Machine-learning estimates, not calculations

{"formula": "zinc-blende GaAs", "case": "Y incorporated on the Ga sublattice paired with Ni in an interstitial position (Y_Ga–Ni_i)", "xc": "ML-predicted DFT-HSE06", "remark": "shallow levels aren't counted", "(0/+) CTL above the VBM [eV]": 0.23}
{"formula": "wurtzite AlN", "sg": "P63mc", "case": "As on N's site next to B on Al's site", "xc": "ML-predicted DFT-HSE06", "remark": "shallow levels aren't counted", "(3+/4+) CTL above the VBM [eV]": 0.28}
{"formula": "monoclinic HfO2", "sg": "P21/c", "case": "Mn incorporated on the Hf sublattice paired with Mn incorporated on the Hf sublattice (MnHf–MnHf)", "xc": "surrogate DFT-HSE06", "remark": "shallow levels aren't counted", "(0/+) CTL above the VBM [eV]": 0.97}
{"formula": "beta-Ga2O3", "case": "Be incorporated on the Ga sublattice paired with Y incorporated on the Ga sublattice (BeGa–YGa)", "xc": "ML-estimated DFT-HSE06", "remark": "shallow levels aren't counted", "(0/+) CTL above the VBM [eV]": 0.7}
{"formula": "anatase (TiO2)", "case": "Cr in an interstitial position paired with Cu in an interstitial position (Cr_i–Cu_i)", "xc": "surrogate DFT-HSE06", "remark": "shallow levels aren't counted", "(4+/5+) CTL above the VBM [eV]": 1.74}
{"formula": "alpha-quartz SiO2", "sg": "P3221", "case": "Ga incorporated on the Si sublattice paired with Sn incorporated on the Si sublattice (GaSi–SnSi)", "xc": "estimated DFT-HSE06", "remark": "shallow levels aren't counted", "(0/+) CTL above the VBM [eV]": 0.16}
{"formula": "monoclinic ZrO2", "case": "Se incorporated on the O sublattice paired with Cl in an interstitial position (Se_O–Cl_i)", "xc": "surrogate DFT-HSE06", "remark": "shallow levels aren't counted", "(+/3+) CTL above the VBM [eV]": 1.61}
{"formula": "ceria (CeO2)", "sg": "Fm-3m", "case": "As on Ce's site next to Ga on Ce's site", "xc": "surrogate DFT-HSE06", "remark": "shallow levels aren't counted", "(+/2+) CTL above the VBM [eV]": 0.69}
{"formula": "cubic diamond (C)", "case": "substitutional P paired with substitutional Sb (PC–SbC)", "xc": "ML-DFT-HSE06", "remark": "shallow levels aren't counted", "(0/+) CTL above the VBM [eV]": 3.44}
{"formula": "zinc-blende InP", "sg": "F-43m", "case": "Ge on In's site next to a vacancy of P", "xc": "ML-DFT-HSE06", "remark": "shallow levels aren't counted", "(0/2+) CTL above the VBM [eV]": 0.75}
{"formula": "2H-MoS2", "sg": "P63/mmc", "case": "Be incorporated on the Mo sublattice paired with Te incorporated on the S sublattice (BeMo–TeS)", "xc": "ML-predicted DFT-HSE06", "remark": "shallow levels aren't counted", "(2-/-) CTL above the VBM [eV]": 0.82}
{"formula": "diamond cubic Si", "sg": "Fd-3m", "case": "substitutional As paired with Fe in an interstitial position (As_Si–Fe_i)", "xc": "surrogate DFT-HSE06", "remark": "shallow levels aren't counted", "(0/+) CTL above the VBM [eV]": 1.05}
{"formula": "Si2N2O", "sg": "Cmc21", "case": "N on Si's site next to a vacancy of Si", "xc": "estimated DFT-HSE06", "remark": "shallow levels aren't counted", "(5-/4-) CTL above the VBM [eV]": 5.61}
{"formula": "InGaZnO4", "sg": "P2/m", "case": "Al incorporated on the In sublattice paired with B incorporated on the Ga sublattice (AlIn–BGa), ordered alloy", "xc": "ML-DFT-HSE06", "remark": "shallow levels aren't counted", "(0/+) CTL above the VBM [eV]": 0.36}
{"formula": "zinc-blende GaP", "sg": "F-43m", "case": "Mo on Ga's site next to a vacancy of Ga", "xc": "ML-estimated DFT-HSE06", "remark": "shallow levels aren't counted", "(-/0) CTL above the VBM [eV]": 0.54}
{"formula": "hexagonal BN", "case": "B-on-N antisite defect paired with Fe in an interstitial position (B_N–Fe_i)", "xc": "ML-estimated DFT-HSE06", "remark": "shallow levels aren't counted", "(2-/-) CTL above the VBM [eV]": 5.53}
{"formula": "θ-Al2O3", "case": "Sb incorporated on the Al sublattice paired with Sc incorporated on the Al sublattice (SbAl–ScAl)", "xc": "estimated DFT-HSE06", "remark": "shallow levels aren't counted", "(0/2+) CTL above the VBM [eV]": 3.73}
{"formula": "cassiterite (SnO2)", "case": "C incorporated on the Sn sublattice paired with N incorporated on the O sublattice (CSn–NO)", "xc": "ML-estimated DFT-HSE06", "remark": "shallow levels aren't counted", "(4+/5+) CTL above the VBM [eV]": 0.59}
{"formula": "zircon (ZrSiO4)", "case": "Ba incorporated on the Zr sublattice paired with C incorporated on the O sublattice (BaZr–CO)", "xc": "surrogate DFT-HSE06", "remark": "shallow levels aren't counted", "(2+/4+) CTL above the VBM [eV]": 2.01}
{"formula": "CuAu-type InGaAs2", "case": "Ca incorporated on the Ga sublattice paired with Mg incorporated on the Ga sublattice (CaGa–MgGa), ordered alloy", "xc": "estimated DFT-HSE06", "remark": "shallow levels aren't counted", "(-/0) CTL above the VBM [eV]": 0.06}
{"formula": "tetragonal SrTiO3", "sg": "I4/mcm", "case": "Ga on Ti's site next to Si on Ti's site", "xc": "ML-estimated DFT-HSE06", "remark": "shallow levels aren't counted", "(-/+) CTL above the VBM [eV]": 0.45}
{"formula": "cubic BAs", "sg": "F-43m", "case": "Al incorporated on the B sublattice paired with a missing As atom (AlB–VAs)", "xc": "ML-predicted DFT-HSE06", "remark": "shallow levels aren't counted", "(0/+) CTL above the VBM [eV]": 0.6}
{"formula": "wurtzite ZnO", "sg": "P63mc", "case": "Ti on Zn's site next to interstitial K", "xc": "estimated DFT-HSE06", "remark": "shallow levels aren't counted", "(+/2+) CTL above the VBM [eV]": 2.34}
{"formula": "CaF2", "sg": "Fm-3m", "case": "N on F's site next to P on F's site", "xc": "estimated DFT-HSE06", "remark": "shallow levels aren't counted", "(0/+) CTL above the VBM [eV]": 4.43}
{"formula": "rutile GeO2", "case": "P incorporated on the Ge sublattice paired with Sr incorporated on the Ge sublattice (PGe–SrGe)", "xc": "surrogate DFT-HSE06", "remark": "shallow levels aren't counted", "(0/+) CTL above the VBM [eV]": 0.85}
{"formula": "HfZrO4", "sg": "Pc", "case": "missing O atom paired with Cr in an interstitial position (v_O–Cr_i), ordered alloy", "xc": "ML-predicted DFT-HSE06", "remark": "shallow levels aren't counted", "(2+/3+) CTL above the VBM [eV]": 3.09}
{"formula": "4H-SiC", "case": "Cl incorporated on the C sublattice paired with Cr in an interstitial position (Cl_C–Cr_i)", "xc": "surrogate DFT-HSE06", "remark": "shallow levels aren't counted", "(2+/3+) CTL above the VBM [eV]": 1.2}
{"formula": "tetragonal OSn", "case": "substitutional rhenium on the tin site neighboring interstitial nitrogen", "xc": "ML-DFT-HSE06", "remark": "shallow levels aren't counted", "(0/+) CTL above the VBM [eV]": 0.56}
{"formula": "zinc-blende CdTe", "case": "As incorporated on the Te sublattice paired with Zn incorporated on the Cd sublattice (AsTe–ZnCd)", "xc": "ML-estimated DFT-HSE06", "remark": "shallow levels aren't counted", "(-/+) CTL above the VBM [eV]": 0.26}
{"formula": "cubic Y2O3", "case": "Mg incorporated on the Y sublattice paired with Ti incorporated on the Y sublattice (MgY–TiY)", "xc": "ML-predicted DFT-HSE06", "remark": "shallow levels aren't counted", "(-/0) CTL above the VBM [eV]": 4.07}
{"formula": "wurtzite GaN", "case": "W incorporated on the Ga sublattice paired with Li in an interstitial position (W_Ga–Li_i)", "xc": "surrogate DFT-HSE06", "remark": "shallow levels aren't counted", "(0/+) CTL above the VBM [eV]": 2.96}
{"formula": "hexagonal La2O3", "sg": "P-3m1", "case": "interstitial Fe next to interstitial O", "xc": "ML-DFT-HSE06", "remark": "shallow levels aren't counted", "(4-/2-) CTL above the VBM [eV]": 5.29}